Rough figures, taken from calculations and perturbed at random

crystal & space group & case & theory & remark & result \\
\hline
cubic Y2O3 & - & missing O atom beside Ge on the Y site & approximate HSE06 & - & +1/-1 thermodynamic level (from VBM) 4.91 eV \\
β-Ga2O3 & - & In_Ga substitutional defect and Li at a site normally held by Ga side by side & approximate HSE06 & - & ε(0/-1) − E_V 1.21 eV \\
α-quartz SiO2 & P3221 & Al occupying one Si site as a nearest neighbour of an extra K atom between lattice sites & approximate HSE06 & - & location of ε(+1/0) above the valence band edge 0.57 eV \\
HfZrO4 & Pc & single N atom replacing O next to Si substituting for Hf, an ordered alloy & approximate HSE06 & N_O–Si_Hf(+4) has rearranged away from the named sites & +4/+3 charge-state transition energy above the VBM 1.38 eV \\
wurtzite BeO & - & vacant Be site and a single F atom replacing O side by side & approximate HSE06 & - & (-1/-3) level measured from the valence band maximum 9.02 eV \\
4H-SiC & - & complex of a F atom occupying a C site and Si in place of one C atom & approximate HSE06 & - & 0/-1 level relative to the VBM 2.95 eV \\
zinc-blende InP & F-43m & Cd on In's site next to Zn on In's site & approximate HSE06 & Cd_In–Zn_In(-1) may not be converged & ε(-1/-2) referenced to the valence band edge 0.18 eV \\
monoclinic HfO2 & - & C_O-F_i pair & approximate HSE06 & the host may rearrange around C_O–F_i(-1); C_O–F_i can rearrange into a lower defect & 0/-1 ionization level above the VBM 3.16 eV \\
crystalline InGaZnO4, with Ga and Zn ordered in rows & - & Li replacing a Zn atom next to Zn in place of one Ga atom & approximate HSE06 & - & transition level above valence band (+1/0) 0.42 eV \\
wurtzite GaN & - & nearest-neighbour configuration of C on the Ga sublattice and an extra N atom between lattice sites & approximate HSE06 & - & thermodynamic charge transition level (+3/+2) from the valence band 0.94 eV \\
hafnon, HfSiO4 & - & substitutional Si on the Hf sublattice paired with Si at a Hf site & approximate HSE06 & - & 0/-2 charge-state transition energy above the VBM 4.13 eV \\
rock-salt MgO & - & Ti replacing a Mg atom & approximate HSE06 & - & +1/0 charge-state transition energy above the VBM 4.82 eV \\
beta-Si3N4 & P63/m & one Ge atom in place of a host Si atom adjacent to the Ge-on-Si substitution & approximate HSE06 & Ge_Si–Ge_Si(-4) has rearranged away from the named sites; Ge_Si–Ge_Si(-4) may not be converged; some electrons of Ge_Si–Ge_Si(-4) may be the host's own & transition level above valence band (-2/-4) 5.64 eV \\
wurtzite AlN & - & Sc_Al substitutional defect and a single Ca atom replacing Al side by side & approximate HSE06 & - & transition level above valence band (+1/0) 0.62 eV \\
BN & F-43m & sulfur atom occupying a nitrogen site & approximate HSE06 & at or just beyond a band edge in HSE06 & thermodynamic +1/-1 level above the valence band 5.91 eV \\
monoclinic ZrO2 & - & nearest-neighbour configuration of Sr substituting for Zr and Sr occupying one Zr site & approximate HSE06 & the host may rearrange around Sr_Zr–Sr_Zr(-2) & E(-2/-4) − E_VBM 2.32 eV \\
α-Al2O3 & - & complex of Zr substituting for Al and the Zn-on-Al substitution at nearest-neighbour separation & approximate HSE06 & - & 0/-1 ionization level above the VBM 6.93 eV \\
zinc-blende ZnSe & - & Se vacancy & approximate HSE06 & - & +2/0 thermodynamic level (from VBM) 0.92 eV \\
C & Fd-3m & complex of one Sn atom in place of a host C atom and Si on the C sublattice at nearest-neighbour separation & approximate HSE06 & - & +2/+1 thermodynamic level (from VBM) 1.26 eV \\
rhombohedral LaAlO3 & - & Sr on the La sublattice adjacent to Hf substituting for Al & approximate HSE06 & - & transition level above valence band (+1/0) 0.07 eV \\